Surrogate-model predictions for known or invented materials (not first-principles results).

| Formula | Functional | Remark | n-type Schottky barrier height [eV] |
|---|---|---|---|
| TaPt3 on ZnO(0001) | ML-r2SCAN with HSE06 band edges | this method failed a lab check | -0.6 |